These notes report only estimates from a machine-learned model of what the named methods would give, not calculations or measurements. Some random noise has been added.

Our ML-estimated r2SCAN estimate of the work of separation (relaxed separated slabs minus the joined interface, per unit area, with the impurity on its preferred side) for In(101)/Al-ended AlB2(0001) (aluminium diboride structure) with an amount of S equivalent to 0.71 ML between film and substrate (remark: not checked against measurements) is 0.3 J/m2.
[ML-estimated HSE06] The binding energy for the Si vacancy in the first coordination shell of Mn at a site normally held by Si in β-Si3N4 (remark: all defects neutral) is 2.8 eV.
When an extra N atom between lattice sites in the interfacial region of K/Si(111) (remark: an idealized interface) is treated with ML-estimated r2SCAN, the segregation energy (dopant energy at the best interface site minus that inside the semiconductor) is -1.6 eV.
For the W interstitial adjacent to one Ba atom in place of a host Si atom in SiGe, ordered as zinc blende (the real alloy is random), the binding energy (energy released when two neutral defects form a neutral pair) at the ML-estimated HSE06 level of theory is 2.2 eV.
